Estimates for ideal, clean interfaces

Task: estimate the ML-r2SCAN+rVV10 result for NbRuSb(110) (F-43m)/KDyS2(10-14) (R-3m).
Answer: work of separation 1 J/m²

Q: What does ML-r2SCAN+rVV10 give for LaRu2(110) (Fd-3m)/BiFeO3(11-20) (R3c) (remark: this method failed a lab check: work of separation)?
A: The work of separation is 3.2 J/m².

Q: What does ML-r2SCAN+rVV10 give for HfMo2(110) (Fd-3m)/Ba2TiO4(10-1) (P2_1/c) (remark: this method failed a lab check: work of separation)?
A: The work of separation is 2 J/m².

Task: estimate the ML-r2SCAN+rVV10 result for a La(001) coating on BeO(11−20) (remark: this method failed a lab check: a work of adhesion's change between two substrates).
Answer: work of separation 0.9 J/m²

Q: What does ML-r2SCAN+rVV10 give for NiAl(110) (Pm-3m)/Cu2HgSiTe4(110) (I-42m) (remark: this method failed a lab check: work of separation)?
A: The work of separation is 1 J/m².

Q: What does ML-r2SCAN+rVV10 give for R-3c LaCuO3(11-20) on P4/mbm Nb3B2(110)?
A: The work of separation is 5.4 J/m².

Q: What does ML-r2SCAN+rVV10 give for AuSn(10-10) (P6_3/mmc)/ZnTe(100) (F-43m) (remark: this method failed a lab check: work of separation)?
A: The work of separation is 0.6 J/m².

Q: What does ML-r2SCAN+rVV10 give for Pt(100) (Fm-3m)/AlInP2(001) (P-4m2) [zincblende (100)] (remark: this method failed a lab check: work of separation)?
A: The work of separation is 2.8 J/m².